{"formula": "TiSi2 on InAs(001)", "xc": "ML-DFT-r2SCAN", "interfacial energy per unit area (γ_int) [J/m^2]": 0.95}
{"formula": "CrSi/ZnSe(001)", "xc": "ML-DFT-r2SCAN", "interfacial energy per unit area (γ_int) [J/m^2]": 1.84}